{"formula": "Ho₂O₆W", "sg": "P2₁2₁2₁", "case": "absolute temperature 300 K", "xc": "ML-r2SCAN", "percentage contribution of tunneling to thermal conductivity": 12}
{"formula": "As₂Ba₂CaCuF₁₄", "sg": "C2/c", "case": "absolute temperature 300 K", "xc": "ML-r²SCAN+U", "percentage contribution of tunneling to thermal conductivity": 45}
{"formula": "AlN₅Sr₄Zr", "sg": "I4/mmm", "case": "absolute temperature 300 K", "xc": "ML-r2SCAN", "percentage contribution of tunneling to thermal conductivity": 9}
{"formula": "BiO2", "sg": "C2/c", "case": "at 300 K", "xc": "ML-r2SCAN", "percentage contribution of tunneling to thermal conductivity": 6}